Machine-learning estimates, not calculations

Crystal & Symmetry & Case & Method & Remark & Result \\
\hline
4H-silicon carbide & P6$_3$mc, #186 & bismuth-chlorine pair (Bi$_{Si}$–Cl$_{i}$) & ML-estimated hybrid DFT (HSE06) & shallow levels aren't counted & transition level ε(-2/0) measured from the VBM 2.76 eV \\
bixbyite In2O3 & Ia-3 & Al on In's site next to Mo on In's site & ML-predicted hybrid DFT (HSE06) & shallow levels aren't counted & transition level ε(+1/+2) measured from the VBM 2.43 eV \\
monoclinic HfO2 & P21/c & Be on Hf's site next to a vacancy of O & estimated hybrid DFT (HSE06) & shallow levels aren't counted & acceptor ionization energy (-1/0) 4.64 eV \\
HfZrO4 & Pc & C on O's site next to Sr on Zr's site, an ordered alloy & ML-hybrid DFT (HSE06) & shallow levels aren't counted & transition level ε(-2/-1) measured from the VBM 3.49 eV \\
β-Si3N4 & P63/m & C on N's site next to In on Si's site & estimated hybrid DFT (HSE06) & shallow levels aren't counted & transition level ε(+1/+2) measured from the VBM 0.34 eV \\
B4 zinc(II) oxide & - & sulfur-tin pair (S$_{O}$–Sn$_{Zn}$) & estimated hybrid DFT (HSE06) & shallow levels aren't counted & transition level ε(0/+1) measured from the VBM 2.46 eV \\
hexagonal gallium(III) nitride & - & manganese-molybdenum pair (Mn$_{Ga}$–Mo$_{Ga}$) & ML-predicted hybrid DFT (HSE06) & shallow levels aren't counted & acceptor ionization energy (-1/0) 2.85 eV \\
CaF$_2$ (calcium fluoride) & Fm$\bar{3}$m, #225 & gallium-sodium pair (Ga$_{Ca}$–Na$_{Ca}$) & surrogate hybrid DFT (HSE06) & shallow levels aren't counted & transition level ε(0/+1) measured from the VBM 0.96 eV \\
cubic Y2O3 & Ia-3 & Se on O's site next to Te on O's site & surrogate hybrid DFT (HSE06) & shallow levels aren't counted & transition level ε(+4/+6) measured from the VBM 0.17 eV \\
β-gallium(III) oxide & - & beryllium-oxygen pair (Be$_{Ga}$–O$_{i}$) & surrogate hybrid DFT (HSE06) & shallow levels aren't counted & transition level ε(-3/-1) measured from the VBM 3.87 eV \\
alpha-aluminum oxide & R$\bar{3}$c, #167 & fluorine-oxygen pair (F$_{O}$–O$_{i}$) & estimated hybrid DFT (HSE06) & shallow levels aren't counted & transition level ε(-3/-1) measured from the VBM 8.06 eV \\
monoclinic zirconium dioxide & P2$_1$/c, #14 & iron-vacancy pair (Fe$_{Zr}$–Vac$_{Zr}$) & ML-hybrid DFT (HSE06) & shallow levels aren't counted & transition level ε(0/+1) measured from the VBM 0.79 eV \\
diamond cubic silicon & Fd$\bar{3}$m, #227 & silver-carbon pair (Ag$_{Si}$–C$_{i}$) & estimated hybrid DFT (HSE06) & shallow levels aren't counted & transition level ε(-2/-1) measured from the VBM 1.14 eV \\
rutile stannic oxide & - & vacancy-nickel pair (Vac$_{Sn}$–Ni$_{i}$) & ML-predicted hybrid DFT (HSE06) & shallow levels aren't counted & transition level ε(+1/+2) measured from the VBM 0.95 eV \\
2H-molybdenum disulphide & P6$_3$/mmc, #194 & beryllium-lithium pair (Be$_{i}$–Li$_{i}$) & surrogate hybrid DFT (HSE06) & shallow levels aren't counted & transition level ε(+1/+2) measured from the VBM 0.51 eV \\
HfSiO4 & I41/amd & Sc on Hf's site next to Ta on Hf's site & ML-estimated hybrid DFT (HSE06) & shallow levels aren't counted & transition level ε(0/+1) measured from the VBM 0.2 eV \\